Estimated by a model fitted to DFT

- ZrO2, +1 state of interstitial Sb atoms, monoclinic: ML-r2SCAN migration barrier 2.35 eV
- rhombohedral LiTaO3, Au on interstitial sites, q = -1: ML-predicted r2SCAN migration barrier 1.1 eV
- HfO2 in Pca21, migration of interstitial Ru, polar orthorhombic, charge 0: surrogate r2SCAN activation energy for migration 1.85 eV
- GeO2 in P42/mnm, Pd interstitial with charge 0, rutile: ML-estimated HSE06 migration energy 0.36 eV
- SnO2 in P42/mnm, Co in interstitial configuration, q = 0, rutile: estimated r2SCAN migration barrier 0.25 eV
- BAs in F-43m, Ni migration by the vacancy mechanism, zinc-blende, on B's site, paired with a vacancy of B, charge +2: ML-estimated r2SCAN activation energy for migration 3.82 eV
- ZnS, +4 state of the Sn interstitial, zinc-blende: ML-r2SCAN hopping barrier for long-range diffusion 1.94 eV
- CaF2 in Fm-3m, Se substituting F and migrating via a F vacancy in the -2 charge state, fluorite-type: ML-estimated r2SCAN rate-limiting migration barrier 2.83 eV